Values estimated by a neural network for known or invented materials.

Sn3Ag5 [Cmcm, No. 63]; ML-r2SCAN; bandwidth of hyperbolic dispersion 0.000 eV
In6PtIr5 [Cmmm, No. 65]; ML-r2SCAN; bandwidth of hyperbolic dispersion 0.000 eV
CuSr [Pnma, No. 62]; ML-r2SCAN; bandwidth of hyperbolic dispersion 0.000 eV
MnPd5Cu2 [I4/mmm]; ML-r2SCAN; bandwidth of hyperbolic dispersion 0.000 eV
Cu3YLa3S [P2/c, No. 13]; ML-r2SCAN; bandwidth of hyperbolic dispersion 0.000 eV
Rh2Ru3Fe6Ga6Ti3Sc10 [P-3m1, No. 164]; ML-r2SCAN; bandwidth of hyperbolic dispersion 0.000 eV
Co4CuGa [C2/c]; ML-r2SCAN; bandwidth of hyperbolic dispersion 0.000 eV
Cu2PtCo [P4/mmm, No. 123]; ML-r2SCAN; bandwidth of hyperbolic dispersion 0.000 eV
Au4La3Si4 [Immm, No. 71]; ML-r2SCAN; bandwidth of hyperbolic dispersion 0.000 eV
Zn3LaCa2 [Cmmm, No. 65]; ML-r2SCAN; bandwidth of hyperbolic dispersion 0.000 eV
Np3Zn2C2 [I4/mmm]; ML-r2SCAN; bandwidth of hyperbolic dispersion 0.000 eV
Mg4NiSc5 [P4/mmm, No. 123]; ML-r2SCAN; bandwidth of hyperbolic dispersion 0.000 eV
Au4Zr3 [I4/mmm, No. 139]; ML-r2SCAN; bandwidth of hyperbolic dispersion 0.000 eV
Ga12PtMg3 [P4/mmm, No. 123]; ML-r2SCAN; bandwidth of hyperbolic dispersion 0.000 eV
InCu4Pd3La2 [P-4m2, No. 115]; ML-r2SCAN; bandwidth of hyperbolic dispersion 0.000 eV
LiRhGaAl [P4mm]; ML-r2SCAN; bandwidth of hyperbolic dispersion 0.000 eV
In4ZnSc5Ge3 [P1, No. 1]; ML-r2SCAN; bandwidth of hyperbolic dispersion 0.000 eV
Ag8Ga5Ti5Mg8 [Pmc2_1, No. 26]; ML-r2SCAN; bandwidth of hyperbolic dispersion 0.000 eV
Zn6Pd6Y [Immm, No. 71]; ML-r2SCAN; bandwidth of hyperbolic dispersion 0.000 eV
Al7Pd [P4/mmm, No. 123]; ML-r2SCAN; bandwidth of hyperbolic dispersion 0.000 eV
GaHfMg [I4mm, No. 107]; ML-r2SCAN; bandwidth of hyperbolic dispersion 0.000 eV
Zn2CuRhY4 [P-6m2, No. 187]; ML-r2SCAN+rVV10; bandwidth of hyperbolic dispersion 0.000 eV
Pd8Sr2As [Amm2, No. 38]; ML-r2SCAN; bandwidth of hyperbolic dispersion 0.000 eV
Ga2InY2 [P4/mbm, No. 127]; ML-r2SCAN; bandwidth of hyperbolic dispersion 0.000 eV
Ca2Cu3AuGa4 [P-4m2]; ML-r2SCAN; bandwidth of hyperbolic dispersion 0.000 eV
CuNiTiTa [P4mm, No. 99]; ML-r2SCAN; bandwidth of hyperbolic dispersion 0.000 eV
Zn6Sr2Si3 [P-62m, No. 189]; ML-r2SCAN; bandwidth of hyperbolic dispersion 0.104 eV
IrAl6La3Sr2 [P4/nbm, No. 125]; ML-r2SCAN; bandwidth of hyperbolic dispersion 0.000 eV
Ru4Mn5La [P4/mmm, No. 123]; ML-r2SCAN; bandwidth of hyperbolic dispersion 0.000 eV
Ca3La4Ge8Ru8W [P4_2/nnm, No. 134]; ML-r2SCAN; bandwidth of hyperbolic dispersion 0.000 eV
Mg2SrGeSi [I4mm, No. 107]; ML-r2SCAN; bandwidth of hyperbolic dispersion 0.000 eV
Au10Cu10Sr21Ba14 [P4/nbm, No. 125]; ML-r2SCAN; bandwidth of hyperbolic dispersion 0.000 eV